Approximate values from a learned model for real and hypothetical materials (not calculations):

[ML-r2SCAN] damiaoite (In2Pt): elastic stiffness C11 = 148 GPa
[ML-r2SCAN+rVV10] Au(001) deposited on GeO2(0001) (quartz type): interfacial spacing d = 2.96 Å
[ML-r2SCAN+rVV10 shifted to the HSE06 gap] At2Cl5Fr4I4Sr2 (I4/mmm, no. 139): double refraction for 589 nm light = 0.82
[ML-r2SCAN+rVV10] CsCuPS3 (P21/c, no. 14): E_coh = 3.70 eV/atom
[ML-r2SCAN] SrZn(CN2)2 (P-1): index of refraction = 1.84
[ML-r2SCAN] C5Mg4Nb2 (C2/m, no. 12): ρλ along the most favorable axis = 17.2 ×10⁻¹⁶ Ω m²
[ML-r2SCAN] Ag4AuGaIn4Sn14 (C2/m, no. 12): root-mean-square Fermi velocity = 6.63 ×10⁵ m/s
[ML-r2SCAN+rVV10] Ce(001) deposited on ζ-Fe2N-structured V2C(110) (remark: this method failed a lab check): W_adh (upper limit 2 × metal surface energy) = 2.98 J m-2
[ML-r2SCAN+rVV10] Cu2Sn4Sr3 (C2/m, no. 12): interband contribution to ε2 at 5 eV = 6.12
[ML-r2SCAN+rVV10] BaBrHS (P63mc, no. 186): conduction-band effective mass along c = 0.79 m_e
[ML-r2SCAN] MgSe5Zn4 (I-4, no. 82): vibrational free energy F_vib at T = 200 K = 4.1 meV per atom
[ML-r2SCAN] LaZn3P3 (P63/m): polaron binding energy Ep (holes) = 18.2 meV